Estimated by a model fitted to DFT

Within ML-r2SCAN, Mo migration by the vacancy mechanism in C [Fd-3m] (diamond-cubic, on C's site, paired with a vacancy of C, charge -2) is found to have a migration barrier of 8.37 eV.

Within ML-predicted HSE06, arsenic at the gallium position next to a nitrogen antisite on the gallium site in wurtzite gallium mononitride is found to have a binding energy (positive if they attract) (As_Ga(+2) + N_Ga(+1) → As_Ga–N_Ga(+3)) of -0.27 eV.

Silver at the silicon position next to calcium at the silicon position in quartz (silicon(IV) oxide) [P3_221] was studied in ML-HSE06 (remark: shallow levels aren't counted), where its transition level above valence band (-4/-5) equals 5.27 eV.

Within surrogate HSE06, boron at the molybdenum position next to phosphorus at the sulfur position in 2H-moly disulfide [P6_3/mmc] is found to have a binding energy (positive if they attract) (between neutral defects) of 1.21 eV.

Lutetium at the boron position next to the hydrogen interstitial in h-boron nitride was studied in surrogate HSE06 (remark: shallow levels aren't counted), where its transition level above valence band (+1/-1) equals 3.47 eV.

Within ML-estimated HSE06, molybdenum at the gallium position next to the hydrogen interstitial in cubic gallium monoarsenide (remark: shallow levels aren't counted) is found to have a transition level below conduction band (+1/0) of 0.64 eV.

Ge migration by the vacancy mechanism in NiSi [Pnma] (orthorhombic, on Ni's site, paired with a vacancy of Ni) was studied in ML-predicted r2SCAN, where its migration barrier equals 2.39 eV.

Boron at the zirconium position next to sodium at the zirconium position in baddeleyite (zirconium(IV) oxide) was studied in surrogate HSE06 (remark: shallow levels aren't counted), where its transition level above valence band (-2/-4) equals 2.15 eV.

Cl on Si's site next to Sn on Si's site in diamond cubic Si [Fd-3m] was studied in ML-estimated HSE06 (remark: shallow levels aren't counted), where its transition level above valence band (+2/+1) equals 0.55 eV.

Within ML-HSE06, silver at the silicon position next to phosphorus at the carbon position in 3C-carborundum is found to have a binding energy (positive if they attract) (Ag_Si(0) + P_C(+1) → Ag_Si–P_C(+1)) of 0.47 eV.

Within ML-HSE06, the fluorine interstitial next to the iron interstitial in sinoite (disilicon dinitride oxide) is found to have a binding energy (positive if they attract) (F_i(-3) + Fe_i(0) → F_i–Fe_i(-3)) of 1.2 eV.

Mo on Sn's site next to interstitial Cr in rutile SnO2 [P42/mnm] was studied in ML-HSE06, where its binding energy (positive if they attract) (between neutral defects) equals 0.82 eV.

Within surrogate HSE06, F on O's site next to Nb on La's site in hexagonal La2O3 [P-3m1] (remark: shallow levels aren't counted) is found to have a transition level below conduction band (0/-1) of 0.45 eV.

Within estimated HSE06, a vacancy of P next to interstitial F in zinc-blende InP [F-43m] is found to have a binding energy (positive if they attract) (Fermi level at mid-gap) of 1.36 eV.

Beryllium at the tungsten position next to oxygen at the selenium position in 2H-tungsten(IV) selenide was studied in ML-estimated HSE06, where its binding energy (positive if they attract) (Be_W(0) + O_Se(0) → Be_W–O_Se(0)) equals 0.36 eV.

Within ML-estimated HSE06, indium at the hafnium position next to yttrium at the hafnium position in monoclinic hafnium(IV) oxide [P2_1/c] (remark: shallow levels aren't counted) is found to have a transition level below conduction band (0/-2) of 4.56 eV.

Calcium at the aluminum position next to fluorine at the oxygen position in alpha-aluminum(III) oxide was studied in ML-HSE06 (remark: shallow levels aren't counted), where its transition level above valence band (+2/+1) equals 0.27 eV.

Ca on Zn's site next to Nb on Zn's site in wurtzite ZnO [P63mc] was studied in surrogate HSE06 (remark: shallow levels aren't counted), where its transition level above valence band (+3/+2) equals 1.55 eV.

Within ML-r2SCAN, diffusion of interstitial titanium in rock salt magnesium monoxide [Fm-3m] (q = 0) is found to have a migration barrier of 0.67 eV.

Within ML-estimated r2SCAN, vacancy-mediated tellurium diffusion on the oxygen sublattice in α-quartz germanium(IV) oxide [P3_121] (q = 0) is found to have a migration barrier of 3.54 eV.

K on In's site next to Mn on In's site in bixbyite In2O3 [Ia-3] was studied in estimated HSE06 (remark: shallow levels aren't counted), where its transition level above valence band (0/-1) equals 1.29 eV.

Zn on Be's site next to interstitial H in wurtzite BeO [P63mc] was studied in surrogate HSE06, where its binding energy (positive if they attract) (Zn_Be(0) + H_i(-1) → Zn_Be–H_i(-1)) equals 0.67 eV.

The carbon interstitial next to the hydrogen interstitial in germanium-I was studied in ML-HSE06, where its binding energy (positive if they attract) (C_i(0) + H_i(-1) → C_i–H_i(-1)) equals 2.01 eV.

Within ML-HSE06, Cl on O's site next to a vacancy of Sc in cubic Sc2O3 [Ia-3] (remark: shallow levels aren't counted) is found to have a transition level above valence band (+1/0) of 1.29 eV.